Estimates, from a fitted model

# ML-estimated band gap [electron-volts]; ML-estimated α_L [10⁻⁶/K]; ML-estimated coefficient of thermal conductivity [W/(m K)]; ML-estimated modulus of compression [GPa]; ML-estimated Debye temperature Θ_D [K]
Bi0.9La0.1OI, 1.75 20.6 0.9 34.0 149
Cu2CdSn0.94Si0.06Te4, 0.77 8.8 2.0 48.1 194
sodium lutetium sulfide NaLuS3, 2.39 16.8 1.6 40.5 238
SeS3, 2.26 30.7 2.0 10.5 168
calcium magnesium zinc phosphide Ca6Mg2ZnP6, 1.96 13.5 2.5 55 406
Li3P0.93Nb0.07S4, 3.24 18.5 2.5 31.0 324
Cd0.6Ga0.8Sb0.4Te0.2, 0.65 13.1 1.9 46.9 192
aluminum selenide AlSe, 2.32 10.2 14 30.1 243